{"formula": "glassy Fe80Si11B5P4", "xc": "ML-r2SCAN", "remark": "a learned potential made the glass", "formation energy per atom [eV atom⁻¹]": -0.03}
{"formula": "amorphous La97Hf3 oxide", "xc": "ML-r2SCAN+rVV10", "remark": "a learned potential made the glass", "formation energy per atom [eV atom⁻¹]": -3.66}